These calculated values have been blurred a little, so none is exact

{"formula": "CdTe", "sg": "F-43m", "case": "migration of interstitial He, zinc-blende, charge 0", "xc": "approximate r2SCAN", "kinetic barrier to long-range diffusion (in all three dimensions) [eV]": 0.15}